Task: estimate the ML-r2SCAN and r2SCAN+rVV10 result for Sc2In3As3S16 (P-1).
Answer: static dielectric constant 10.6